| crystal | theory | interface energy [J m⁻²] |
|---|---|---|
| VB2 on top of ZnO(0001) | ML-r²SCAN | 0.2 |